Approximate values from a learned model:

ML-r2SCAN on a learned potential's paths predicts that Sr vacancy (Va(Sr)) diffusion in HfSr6O8 [#1] (ion charge: 2, path: the easiest) has an Em of 1.11 eV.

ML-HSE06 with spin–orbit coupling predicts that In0.25Al0.125Ga0.625N/In0.3125Al0.6875N on GaN(10−10) (remark: this method failed a lab check) has a VBO (In0.25Al0.125Ga0.625N − In0.3125Al0.6875N) of 0.19 eV.

ML-r2SCAN+rVV10 predicts that Pd13O2 [P4mm] has a G-modulus of 38.6 GPa.

ML-r2SCAN+rVV10 with HSE06 band edges gives a hexagonal Co(0001)/rhombohedral Bi2GeTe4(0001) Schottky contact (remark: this method failed a lab check) an Ec − EF at the interface of -0.51 eV.

ML-r2SCAN+rVV10 predicts that an Al2Ca2Si6C7O3(01-14) slab [#164] has an IP of 4.26 eV.

ML-r2SCAN meta-GGA gives amorphous silicon lanthanum oxynitride (La/(Si+La) = 0.21, N/(N+O) = 0.82) (remark: a learned potential made the glass) a DC dielectric constant of 12.7.

ML-r2SCAN+rVV10 with HSE06 band edges predicts that the tetragonal ScPO4(100)/NaCl-type NaI(100) heterojunction has a VBO (ScPO4 − NaI) of -2.60 eV.

ML-r2SCAN meta-GGA predicts that SnAu3Ca4 [#25] has a Drude plasma frequency of 3.56 eV.

ML-r2SCAN meta-GGA gives GaMn on amorphous HfO2 with 7 O/nm² between them (remark: a learned potential made the glass; this method failed a lab check) an eWF of 4.61 eV.

ML-r2SCAN+rVV10 with HSE06 band edges predicts that P4/mmm CoPt(100) on P63mc GaN(10-10) (remark: this method failed a lab check) has an Ec − EF at the interface of 1.45 eV.

ML-r2SCAN with HSE06 band edges gives PtAl2 on Si(111) (remark: this method failed a lab check) an Ec − EF at the interface of 0.74 eV.

ML-r2SCAN with HSE06 band edges predicts that Lu on Si(100), with Pt segregation (remark: this method failed a lab check) has an Ec − EF at the interface of 0.14 eV.

ML-r2SCAN+rVV10 predicts that monolayer BiOBr on Cu(110) has a work per unit area to rigidly separate the interface of 0.55 J m⁻².

ML-r2SCAN with HSE06 band edges predicts that interstitial Co in CoS [P42/mmc] (in the growth that favours it most) (remark: further charges may be stable) has a formation energy for EF in the middle of the band gap of 1.36 eV.

ML-r2SCAN with HSE06 band edges predicts that HfRh on O-terminated diamond(111) (remark: this method failed a lab check) has an Ec − EF at the interface of 3.53 eV.

ML-r2SCAN+rVV10 gives lithium aluminum selenide (LiAlSe2) [#8] a hole effective mass of 1.01 m₀.

ML-r2SCAN+rVV10 predicts that LuHBr2 (2L) (remark: this method failed a lab check) has a work of adhesion of 0.217 J m⁻².

ML-r2SCAN meta-GGA predicts that strontium hexahydroxozincate (Sr2Zn(OH)6) [#14] has a G-modulus of 29.2 GPa.

ML-r2SCAN+U predicts that HgCu2Rb4O4 [#12] has an E_f of -1.13 eV atom⁻¹.

ML-r2SCAN+rVV10 gives Pt2CuY [#129] a Drude plasma frequency of 4.62 eV.

ML-r2SCAN+rVV10 with HSE06 band edges gives a hexagonal AuSn(10-11)/cubic ZnSe(110) Schottky contact (remark: this method failed a lab check) an Ec − EF at the interface of 1.13 eV.

ML-r2SCAN meta-GGA predicts that a Nb2Lu4O11(010) slab [#2] (from the bulk band edges) has an IP of 7.26 eV.

ML-r2SCAN meta-GGA gives a Zr5Ge3B(210) slab [#221] a vacuum work function of 3.73 eV.

ML-r2SCAN+rVV10 gives a Ga2Sr2O5(010) slab [#46] an IP of 5.96 eV.